Surrogate-model predictions for possibly hypothetical materials (not first-principles results)

Crystal & Method & Remark & Formation energy [eV/atom] \\
\hline
amorphous Pb0.24Sb0.13Te0.63 & ML-r2SCAN+D3 & a learned potential made the glass & -0.2 \\